Surrogate-model predictions for real and hypothetical materials (not calculations):

ML-r2SCAN+rVV10 with HSE06 band edges predicts that P63/mmc Nb4AlC3 (0001) on Pmn21 Ag3PS4 (010) (remark: this method failed a lab check) has an electron barrier of 1.32 eV.
ML-r²SCAN predicts that barium zinc zirconium nitride (BaZnZr2N4) [No. 63] has a shear modulus of 94 GPa.
ML-r2SCAN+rVV10 gives 1L-ZrS3 supported on TaN (110) a unrelaxed work of separation of 4.91 J/m².
ML-r²SCAN predicts that the a-Al2O3–Ni3Ti interface (remark: a learned potential made the glass; this method failed a lab check) has an effective work function of 4.22 eV.